Estimates for ideal, clean interfaces

ML-predicted r2SCAN+rVV10 predicts that the MgPd(110)/ZrGe2(010) interface has a work of separation of 2.47 J/m^2.

ML-predicted r2SCAN+rVV10 predicts that the Al(100)/MgB2(10-11) interface has a work of separation of 2.2 J/m^2.

ML-predicted r2SCAN+rVV10 predicts that the Mo2N(001)/SiB3(100) interface (remark: this method failed a lab check: work of separation) has a work of separation of 3.64 J/m^2.

ML-predicted r2SCAN+rVV10 predicts that the PdCoO2(0001)/Ca2SiO4(100) interface (remark: this method failed a lab check: work of separation) has a work of separation of 1.33 J/m^2.

ML-predicted r2SCAN+rVV10 gives Pm-3m LaZn(110) on P-3m1 CaI2(0001) (remark: this method failed a lab check: work of separation) a work of separation of 0.31 J/m^2.

ML-predicted r2SCAN+rVV10 predicts that the Nb5Si3(110)/BaMg2Bi2(0001) interface (remark: this method failed a lab check: work of separation) has a work of separation of 1.93 J/m^2.

ML-predicted r2SCAN+rVV10 gives the Cu2O(110)/RbCaF3(100) interface a work of separation of 0.88 J/m^2.

ML-predicted r2SCAN+rVV10 predicts that Al(001) on top of NaCl(001) (remark: this method failed a lab check: a work of adhesion's change between two substrates) has a work of separation of 0.27 J/m^2.